Surrogate-model predictions

* rutile GeO2 in P42/mnm, Cl_O-O_i complex: ML-estimated HSE06 (remark: shallow levels aren't counted) energy of the +1/-1 transition above the valence band top 2.36 eV
* HfO2 in Pca21, P on the Hf sublattice adjacent to a single C atom replacing O: surrogate HSE06 (remark: shallow levels aren't counted) (-1/-3) level measured from the valence band maximum 4.86 eV
* cubic Sc2O3, single Zn atom replacing Sc in the first coordination shell of F on the O sublattice: ML-predicted HSE06 (remark: shallow levels aren't counted) ε(0/-2) above the valence band maximum 5.19 eV
* monoclinic ZrO2, C on Zr's site next to Mo on Zr's site: ML-predicted HSE06 (remark: shallow levels aren't counted) E(0/-2) − E_VBM 4.08 eV
* wurtzite ZnO in P63mc, interstitial Li next to interstitial Mn: ML-estimated HSE06 (remark: shallow levels aren't counted) +1/0 thermodynamic level (from VBM) 2.47 eV
* wurtzite BeO, interstitial Co next to interstitial F: ML-predicted HSE06 (remark: shallow levels aren't counted) position of the -2/-4 level above the VBM 9.19 eV
* 2H-AlN, nearest-neighbour configuration of Na on the Al sublattice and the Mn-on-Al substitution: ML-estimated HSE06 (remark: shallow levels aren't counted) -2/-3 level, VBM-referenced 3.72 eV
* 4H-SiC, B on Si's site next to K on C's site: ML-HSE06 (remark: shallow levels aren't counted) ε(-2/-3) above the valence band maximum 2.75 eV
* diamond cubic Si in Fd-3m, extra, interstitial Mn atom next to an O atom at an interstitial site: ML-HSE06 (remark: shallow levels aren't counted) (+2/+1) level measured from the valence band maximum 0.2 eV
* α-Al2O3, nearest-neighbor pair of a Na atom at an interstitial site and a La atom occupying an Al site: surrogate HSE06 (remark: shallow levels aren't counted) transition level above valence band (+1/-1) 7.43 eV
* h-BN, C on N's site next to interstitial Mn: ML-HSE06 (remark: shallow levels aren't counted) +1/0 level, VBM-referenced 3.22 eV
* zinc-blende GaP, F_P-Ge_Ga pair: estimated HSE06 (remark: shallow levels aren't counted) (+2/+1) level measured from the valence band maximum 0.37 eV